Estimated by a model fitted to DFT

With surrogate r2SCAN+rVV10, we obtain for a film of scandium monosulfide (100) on InGaP2 (001) [zincblende (100)] (remark: this method failed a lab check: work of separation) an ideal work of separation (W_sep) of 1 J m-2.